These calculated values have been blurred a little, so none is exact.

The approximate PBE0 value of the E(+3/+2) - E_VBM for the Vac_In–Si_In center in bixbyite indium(III) oxide (remark: the host may rearrange around Si_In–v_In(+3); the host may rearrange around Si_In–v_In(+2)) is about 0.31 eV.
The entry for the Zr_La–F_O center in A-lanthana records the approximate DFT-HSE06 E(0/-1) - E_VBM as 4.7 eV.
For the E(-1/-2) - E_VBM of the Ge_Si–Au_Si center in diamond cubic silicon (Fd-3m, no. 227) (remark: at or just beyond a band edge in HSE06), approximate DFT-r2SCAN yields about 1.00 eV.
System: the C_Si–B_Si center in beta-silicon nitride; functional: approximate DFT-r2SCAN; E(+1/0) - E_VBM: 0.0 eV.
For Re_Mo in 2H-molybdenum disulphide (remark: the donor level of Re_Mo is probably too deep; at or just beyond a band edge in HSE06), the approximate DFT-r2SCAN E(0/-1) - E_VBM is about 2.16 eV.
The E(0/-1) - E_VBM that approximate PBE0 assigns to the Sn_Hf–Ba_Hf center in monoclinic hafnia (remark: the host may rearrange around Ba_Hf–Sn_Hf(0)) is about 2.20 eV.
The approximate DFT-r2SCAN E(+3/+2) - E_VBM for the C_N–C_N center in w-aluminum nitride (remark: C_N–C_N(+3) may not be converged) is about 0.2 eV.
Checked the approximate DFT-r2SCAN E(0/-1) - E_VBM for the Ta_Zr–La_Zr center in baddeleyite (zirconium dioxide) and got 4.0 eV.
Evaluating the E(+1/-2) - E_VBM for the Y_Hf–N_O center in monoclinic hafnia (P2_1/c, no. 14) (remark: the host may rearrange around N_O–Y_Hf(+1)) with approximate DFT-HSE06 gives 1.9 eV.
We consider Vac_Ge in diamond-cubic germanium, for which the approximate DFT-HSE06 E(-3/-4) - E_VBM is about 0.7 eV.
The approximate DFT-r2SCAN value of the E(+1/-1) - E_VBM for the Li_i–Mg_Hf center in monoclinic hafnia (remark: the host may rearrange around Mg_Hf–Li_i(+1)) is 0.2 eV.
Modelling Ti_Hf in HZO (Pc, no. 7, ordered alloy structure) with approximate DFT-r2SCAN, one finds that the E(0/-1) - E_VBM is 3.1 eV.
In the case of interstitial H next to interstitial H in HfZrO4 (Pc, an ordered alloy), the E(0/-2) - E_VBM from approximate DFT-r2SCAN is about 3.01 eV.
Going by approximate PBE0, the E(+2/+1) - E_VBM for a vacancy of O next to a vacancy of Si in HfSiO4 (I41/amd) (remark: v_O–v_Si(+2) can rearrange into a lower defect; the host may rearrange around v_O–v_Si(+2); the host may rearrange around v_O–v_Si(+1); v_O–v_Si can rearrange into a lower defect) should be 1.75 eV.
The approximate DFT-HSE06 result for the E(+1/0) - E_VBM of the Vac_O–F_O center in bromellite (beryllia) is 6.76 eV.
